A fitted model's guesses for possibly hypothetical materials.

Calculations on ZrAgP (P213) with ML-r2SCAN meta-GGA yield a phonon contribution to the Helmholtz free energy (T = 200 K) of 11.1 meV per atom.
With ML-r2SCAN+rVV10, we obtain for TaTe3 (P21/m) a phonon contribution to the Helmholtz free energy (T = 200 K) of -10.3 meV per atom.
With ML-r2SCAN+rVV10, we obtain for Ca5Se4S (I4/mmm) a phonon contribution to the Helmholtz free energy (T = 200 K) of 8.5 meV per atom.
With ML-r2SCAN meta-GGA, we obtain for orthorhombic CoTiP (Pnma) a phonon contribution to the Helmholtz free energy (T = 200 K) of 43.9 meV per atom.
With ML-r2SCAN+rVV10, we obtain for triclinic AgCs2AsO4 (P-1) a phonon contribution to the Helmholtz free energy (T = 200 K) of 21.7 meV per atom.
Calculations on monoclinic SrTeF (C2/m) with ML-r2SCAN+rVV10 yield a phonon contribution to the Helmholtz free energy (T = 200 K) of -2.5 meV per atom.
Calculations on orthorhombic Cu2La2O5 (Cmcm) with ML-r2SCAN+U yield a phonon contribution to the Helmholtz free energy (T = 200 K) of 37.2 meV per atom.
Calculations on monoclinic Sn2AlAgO6 (C2/c) with ML-r2SCAN meta-GGA yield a phonon contribution to the Helmholtz free energy (T = 200 K) of 53.2 meV per atom.
With ML-r2SCAN meta-GGA, we obtain for BaIn4Po7 (Pmn21) a phonon contribution to the Helmholtz free energy (T = 200 K) of -39.1 meV per atom.
Calculations on orthorhombic LiAlB4H16 (Fddd) with ML-r2SCAN meta-GGA yield a phonon contribution to the Helmholtz free energy (T = 200 K) of 195.0 meV per atom.
Calculations on hexagonal LiBr (P63mc) with ML-r2SCAN meta-GGA yield a phonon contribution to the Helmholtz free energy (T = 200 K) of 7.0 meV per atom.
With ML-r2SCAN meta-GGA, we obtain for rhombohedral GaLuMg3O6 (R3m) a phonon contribution to the Helmholtz free energy (T = 200 K) of 61.4 meV per atom.
Calculations on Y3SnN (Cmcm) with ML-r2SCAN meta-GGA yield a phonon contribution to the Helmholtz free energy (T = 200 K) of 11.6 meV per atom.
Calculations on orthorhombic ZrPtO4 (Cmmm) with ML-r2SCAN meta-GGA yield a phonon contribution to the Helmholtz free energy (T = 200 K) of 61.2 meV per atom.
Calculations on trigonal Pt3MoCu3Al3Mn2 (P3) with ML-r2SCAN meta-GGA yield a phonon contribution to the Helmholtz free energy (T = 200 K) of 12.0 meV per atom.
Calculations on orthorhombic GdK2F5 (Pnma) with ML-r2SCAN meta-GGA yield a phonon contribution to the Helmholtz free energy (T = 200 K) of 18.4 meV per atom.
Calculations on tetragonal SnIr2Zr2 (P42/mnm) with ML-r2SCAN meta-GGA yield a phonon contribution to the Helmholtz free energy (T = 200 K) of -4.7 meV per atom.
Calculations on SrZnO2 (Pnma) with ML-r2SCAN meta-GGA yield a phonon contribution to the Helmholtz free energy (T = 200 K) of 35.6 meV per atom.
With ML-r2SCAN meta-GGA, we obtain for monoclinic W2BiNaO8 (C2/c) a phonon contribution to the Helmholtz free energy (T = 200 K) of 50.6 meV per atom.
With ML-r2SCAN+rVV10, we obtain for In2GeTe (I-42d) a phonon contribution to the Helmholtz free energy (T = 200 K) of -14.2 meV per atom.
Calculations on orthorhombic HgNd3Cs3Se8S4 (Cmc21) with ML-r2SCAN+rVV10 yield a phonon contribution to the Helmholtz free energy (T = 200 K) of -12.4 meV per atom.
With ML-r2SCAN+rVV10, we obtain for monoclinic IrAgH6 (C2) a phonon contribution to the Helmholtz free energy (T = 200 K) of 159.5 meV per atom.
With ML-r2SCAN+U, we obtain for orthorhombic TiLiPO4 (Cmcm) a phonon contribution to the Helmholtz free energy (T = 200 K) of 79.5 meV per atom.
Calculations on Rb2PbF6 (Fm-3m) with ML-r2SCAN+rVV10 yield a phonon contribution to the Helmholtz free energy (T = 200 K) of 6.6 meV per atom.
With ML-r2SCAN meta-GGA, we obtain for cubic ZrTaZn2 (Fm-3m) a phonon contribution to the Helmholtz free energy (T = 200 K) of 0.2 meV per atom.
With ML-r2SCAN+rVV10, we obtain for tetragonal GdKS4 (P4/nbm) a phonon contribution to the Helmholtz free energy (T = 200 K) of 15.0 meV per atom.
With ML-r2SCAN meta-GGA, we obtain for monoclinic Al2NiCa2 (C2/m) a phonon contribution to the Helmholtz free energy (T = 200 K) of 12.9 meV per atom.
With ML-r2SCAN meta-GGA, we obtain for CaLaZnSi3 (Fmmm) a phonon contribution to the Helmholtz free energy (T = 200 K) of 18.1 meV per atom.
Calculations on monoclinic La4SiAsS2 (P2/m) with ML-r2SCAN+rVV10 yield a phonon contribution to the Helmholtz free energy (T = 200 K) of 2.6 meV per atom.
Calculations on orthorhombic AlGaCa2Se5 (Cmc21) with ML-r2SCAN+rVV10 yield a phonon contribution to the Helmholtz free energy (T = 200 K) of 4.2 meV per atom.
Calculations on orthorhombic WBa2O5 (Imm2) with ML-r2SCAN meta-GGA yield a phonon contribution to the Helmholtz free energy (T = 200 K) of 38.0 meV per atom.
With ML-r2SCAN meta-GGA, we obtain for orthorhombic Ir6Mg6La65 (Cmme) a phonon contribution to the Helmholtz free energy (T = 200 K) of -33.3 meV per atom.